aluminum vanadate (I-4) was studied in ML-DFT (r2SCAN), where its predicted minimum vertical gap between the valence and conduction bands equals 4.0 eV. Within ML-DFT (r2SCAN), AlCoTmZn (F-43m) is found to have an absorption cross section per unit volume of a small sphere in water from 700 to 1350 nm of 4.6 μm²/μm³.